Predictions of a model fitted to DFT for possibly hypothetical materials

compound; method; remark; result
amorphous Sb21Ge38Te41; ML-HSE06; a learned potential made the glass; predicted E_gap (excl. tail states) 1.2 eV
silicon yttrium magnesium oxynitride glass (Si₀.₅₂Y₀.₄₃Mg₀.₀₅O₁.₁₁₆N₀.₄₁₃); ML-r2SCAN; a learned potential made the glass; predicted gap with tail states 3.6 eV